- Ag1 Ga1 Se4 Zn2 (I-42m): ML-r2SCAN m_h* (ab plane) 0.8 mₑ
- Cd1 In1 Sb1 Te1 (R3m): ML-r²SCAN+rVV10 m_h* (ab plane) 0.3 mₑ
- F5 Ga1 Rb2 (P4/mmm): ML-r2SCAN m_h* (ab plane) 7 mₑ
- Mn1 O8 Te2 (R3): ML-r²SCAN+U m_h* (ab plane) 12 mₑ